Estimated by a model fitted to DFT

* 4H-SiC (P63mc), P on Si's site next to S on Si's site: ML-predicted HSE06 (remark: shallow levels aren't counted) transition level below conduction band (+3/+2) 1.91 eV